Machine-learning estimates, not calculations

crystal  functional  remark  work of separation [J/m²]
magnesium tetraboride (100) with a cubic gallium nitride (100) overlayer  ML-estimated r²SCAN+rVV10  -  2.69
trinickel phosphide (110) with a ZrIr₃(100) overlayer  ML-estimated r²SCAN+rVV10  -  3.81
Sc(0001) on C(111) (diamond structure)  ML-estimated r²SCAN+rVV10  this method failed its lab check  2.95
tetragonal germanium dioxide (100) with a nickel(111) overlayer  ML-estimated r²SCAN+rVV10  this method failed a lab check: work of separation  1.11